Note: every value here is a machine-learned estimate of the named method's result; none was calculated or measured. Some random noise has been added.

Applied to the Ta_Si–Cu_i pair in zincblende Si0.5Ge0.5 (modeled as an ordered alloy), ML-HSE06 gives the binding energy (neutral defects, positive = bound) as 0.92 eV.
If ML-HSE06 is used for P on Si's site next to interstitial Ni in zinc-blende SiGe (F-43m, an ordered alloy), the resulting binding energy of the complex (neutral pair from neutral constituents, > 0 is attractive) is about 0.8 eV.
Evaluating the binding energy of the complex for neutral defects (energy released on pairing) for the Wᵢ–Ruᵢ pair in zinc-blende Si₀.₅Ge₀.₅ (ordered alloy phase) with ML-HSE06 gives 1.4 eV.
With exchange and correlation described by ML-HSE06, the total binding energy (energy released on assembling the neutral cluster from isolated neutral defects) for a vacant site bordered by one Be and one Zn in substitutional positions in diamond cubic silicon is 3.2 eV.
According to ML-HSE06, the attachment energy (one extra neutral interstitial joining a neutral cluster, positive if bound) for the complex formed when an interstitial Ni atom joins a complex of one vacancy and four Sb on adjoining lattice sites in diamond-cubic Ge (Fd-3m) equals 1.7 eV.
Checked the ML-HSE06 binding energy E$_{b}$ (neutral pair from neutral constituents, energy cost of separating the pair) for Ni on Si's site next to interstitial Zr in diamond cubic Si (Fd-3m) and got 2.2 eV.
If you need the binding energy E$_b$ (neutral pair from neutral constituents, energy cost of separating the pair) for Mn on Si's site next to interstitial Ta in diamond cubic Si (Fd-3m), ML-HSE06 gives about 2.8 eV.
The ML-HSE06 result for the E$_{b}$ (neutral defects, energy cost of separating the pair) of Mn on Si's site next to interstitial Cu in diamond cubic Si (Fd-3m) is 1.7 eV.
We consider a single W interstitial added to a vacancy whose nearest neighbours include four Al in diamond cubic Si (Fd-3m), for which the ML-HSE06 incremental binding energy (separate cluster and interstitial minus the combined complex, all neutral) is 2.6 eV.
In this work, the attachment energy (one extra neutral interstitial joining a neutral cluster, positive if bound) for the Ti_i defect bound to a single SV defect in diamond-cubic germanium (Fd$\bar{3}$m, no. 227) at the ML-HSE06 level is 3.4 eV.
For reference, the ML-HSE06 neutral-interstitial binding energy for the complex formed when the Cr interstitial joins a dopant-vacancy complex of composition In4V in diamond-cubic germanium (Fd3̄m) is about 1.72 eV.
For the complex formed when the Hf_i defect joins a vacancy whose nearest neighbours include one Se in Ge, ML-HSE06 gives the sequential binding energy (energy with which the preformed neutral cluster holds one further neutral interstitial) as 2.64 eV.
Question: For the defect in α-germanium made by adding an extra Co atom between lattice sites to a vacancy decorated with four Se on adjacent substitutional sites, what is the attachment energy (one extra neutral interstitial joining a neutral cluster, positive if bound) in ML-HSE06? Answer: about 1.51 eV.
Estimated binding energy of the complex (positive = bound) for neutral pair from neutral constituents for a pair made of Cr substituting for Si and Ca substituting for Si in zinc-blende SiGe (alloy with ordered site occupancy) (ML-HSE06): 0.9 eV.
As for In on Si's site next to La on Si's site in zinc-blende SiGe (F-43m, an ordered alloy), the binding energy (positive if they attract) (between neutral defects) with ML-HSE06 comes out at about 0.5 eV.
Modelling Y on Si's site next to interstitial H in zinc-blende SiGe (F-43m, an ordered alloy) with ML-HSE06, one finds that the E$_{bind}$ for neutral pair from neutral constituents (positive = bound) is 2.0 eV.
Here the complex binding energy for neutral pair from neutral constituents (> 0 is attractive) for the vanadium interstitial complexed with substitutional Re in Ge is given by ML-HSE06 as 2.5 eV.
